1. ScMn2Cr6I3O24 (P-1): ML-r2SCAN+U vibrational free energy (298 K) 45 meV/atom
2. orthorhombic MgHg2Te3 (Imm2): ML-r2SCAN+rVV10 vibrational free energy (298 K) -73 meV/atom
3. Cr2Si2O7 (C2/m): ML-DFT (r2SCAN) vibrational free energy (298 K) 77 meV/atom
4. Y2RhSbO7 (Imma): ML-DFT (r2SCAN) vibrational free energy (298 K) 44 meV/atom
5. YBO3 (P-1): ML-DFT (r2SCAN) vibrational free energy (298 K) 75 meV/atom
6. triclinic K2Pb3O4 (P1): ML-DFT (r2SCAN) vibrational free energy (298 K) -22 meV/atom
7. OsO2 (P42/mnm): ML-DFT (r2SCAN) vibrational free energy (298 K) 55 meV/atom
8. Sr2LuTaO6 (P21/c): ML-DFT (r2SCAN) vibrational free energy (298 K) 20 meV/atom
9. monoclinic ZnPb2F6 (P21/c): ML-DFT (r2SCAN) vibrational free energy (298 K) -18 meV/atom
10. tetragonal As2Pt8Rh5F (P4/mmm): ML-DFT (r2SCAN) vibrational free energy (298 K) -36 meV/atom
11. Cs3In2H9 (R-3c): ML-r2SCAN+rVV10 vibrational free energy (298 K) 74 meV/atom
12. hexagonal Eu2Ti2O7 (P61): ML-DFT (r2SCAN) vibrational free energy (298 K) 35 meV/atom